Estimated by a model fitted to DFT

| formula | space group | system | theory | result |
|---|---|---|---|---|
| wurtzite AlN | P63mc | complex of As at a N site and Ge on the Al site | ML-HSE06 | binding energy (positive if they attract) (As_N(0) + Ge_Al(-1) → As_N–Ge_Al(-1)) 0.9 eV |
| α-quartz SiO2 | - | Be_i interstitial next to a Cu_i interstitial | surrogate HSE06 | binding energy in the neutral charge state 1.27 eV |